ML estimates for materials that may not exist.

[ML-r2SCAN with HSE06's shift] amorphous Ta46Ti35Nb19 oxide (remark: a learned potential made the glass; this method failed a lab check): estimated optical gap E_opt from Tauc extrapolation = 4.24 eV
[ML-DFT-r2SCAN] Au4 Mn1 Ti1 (P4/mmm): formation energy = -0.36 eV per atom
[ML-DFT-HSE06] Ga4SiO8 (C2/m), Cu on Ga's site (remark: further charges may be stable): ε(1+/0) − Ev = 0.11 eV
[ML-r2SCAN+rVV10] Mg1 O4 Pb4 Se1 (C2/m): bulk modulus K = 34.2 GPa
[ML-r2SCAN with HSE06 band edges] Ca1 O4 S1 (Pnma), O self-interstitial (Oᵢ) (remark: further charges may be stable): ε(1+/0) − Ev = 1.49 eV
[ML-r2SCAN+rVV10 with HSE06 band edges] Cmcm Hf₃AlN(021)/F-43m LiZnN(110) (remark: this method failed a lab check): Schottky barrier Φn = 0.15 eV
[an ML model of an optimally tuned hybrid] Hf2Ni2GaBi (I-42d): estimated electronic band gap = 0.52 eV
[ML-DFT-HSE06] Ag3 F24 Nb1 Ru3 Zn4 (P-31c): estimated electronic band gap = 2.23 eV
[an ML model of the study of a defect (r2SCAN, against HSE06's band edges)] Cu2 Se4 Si1 Zn1 (P-42₁m), interstitial H (Hᵢ) (remark: further charges may be stable): ΔHf of the defect at EF = E_VBM + Eg/2 in its most favorable growth limit = 1.79 eV
[ML-DFT-r2SCAN] Al5 Ir1 La1 (P4/mmm): shear elastic modulus = 71 GPa
[ML-DFT-r2SCAN] amorphous Si70Y27Sr3 oxynitride with 39% N (remark: a learned potential made the glass): formation energy = -2.39 eV per atom
[ML-r2SCAN+rVV10] Nb1 S5 Y3 Zr1 (P2₁): formation energy = -2.01 eV per atom
[ML-HSE06+SOC] In₀.₁₈₇₅Al₀.₈₁₂₅As₀.₈₇₅Sb₀.₁₂₅/Cd₀.₃₇₅Mg₀.₆₂₅S₀.₆₂₅Se₀.₃₇₅ heterostructure (substrate: InP(001)) (remark: this method failed a lab check): electron barrier from In₀.₁₈₇₅Al₀.₈₁₂₅As₀.₈₇₅Sb₀.₁₂₅ into Cd₀.₃₇₅Mg₀.₆₂₅S₀.₆₂₅Se₀.₃₇₅ = -0.38 eV
[ML-DFT-r2SCAN] Mn4V5CoRu8 (P3): plasma frequency = 2.59 eV
[ML-DFT-r2SCAN] (31-1) Cd2 Cu2 Sr1 surface (C2/m): surface formation energy = 0.73 J m⁻²
[ML-r2SCAN+rVV10 with HSE06 band edges] ZrSiS/1L-MoSe₂ junction (remark: this method failed a lab check): Schottky barrier Φn = 1.06 eV
[ML-r2SCAN with HSE06's shift] amorphous Si–Hf–Ba–Al–O (11.6 at.% Si, 9.4 at.% Hf, 8.6 at.% Ba, 7.9 at.% Al and 62.5 at.% O) (remark: a learned potential made the glass; this method failed a lab check): estimated optical gap E_opt from Tauc extrapolation = 6.00 eV
[ML-DFT-r2SCAN] P1 Ta1 (I4₁md): direction-averaged coefficient of linear thermal expansion (CLTE) at 300 K = 5.0 ppm/K
[ML-DFT-r2SCAN] AlCrCoAs2W2 (Pmn21): bulk modulus K = 179 GPa
[ML-r2SCAN+U] Sr3Al2VMo2O11 (P21212): estimated electronic band gap = 1.05 eV
[ML-DFT-r2SCAN] Ir3 Si5 Y2 (Ibam), neutral Ir vacancy (V_{Ir}), Ir-rich growth conditions: E_f = 2.76 eV
[ML-r2SCAN+rVV10] CaCuScTe3 (P21/m): hole mass = 0.50 m_0
[an ML model of the study of a defect (r2SCAN, against HSE06's band edges)] C1 Si1 (P3m1), substitutional Nb on the Si site (Nb_{Si}) (remark: further charges may be stable): ΔHf of the defect at EF = E_VBM + Eg/2 in its most favorable growth limit = 3.31 eV
[ML-r2SCAN+rVV10] amorphous Zr43Si39Y18 oxynitride with 20% N (remark: a learned potential made the glass): Young's modulus (Y) = 119 GPa
[ML-DFT-r2SCAN] SnS (P212121), (203) surface: IP = 5.04 eV
[ML-HSE06+SOC] AlₓGa₁₋ₓSb (x = 0.625)/AlₓGa₁₋ₓSb (x = 0.1875) heterostructure (substrate: InP(001)) (remark: this method failed a lab check): electron barrier from Al₀.₆₂₅Ga₀.₃₇₅Sb into Al₀.₁₈₇₅Ga₀.₈₁₂₅Sb = 0.02 eV
[ML-r2SCAN+rVV10] Ba9 Br11 Ca2 Fr4 Ga3 S12 (Pnma) (remark: without LO-TO splitting): highest optical phonon frequency at Γ = 370 1/cm
[ML-r2SCAN+rVV10 with HSE06 band edges] Pt(001) on a ZrSiO₄(101) (zircon type) substrate: Schottky barrier Φn = 3.61 eV
[ML-r2SCAN+rVV10] Pm-3m KMgH₃(100) with a Fddd Sc₂Te₃(001) overlayer (remark: this method failed a lab check): W_sep = 0.60 J m⁻²
[ML-DFT-HSE06] amorphous GeAsS (atomic ratio Ge:As:S = 25:42:33) (remark: a learned potential made the glass): estimated E_gap (excl. tail states) = 1.94 eV
[ML-DFT-r2SCAN] Ba1 Ir5 Pd2 (Immm): shear elastic modulus = 76 GPa
[ML-DFT-HSE06] Al1 Hf1 Ni1 (P-62m): estimated electronic band gap = 0.00 eV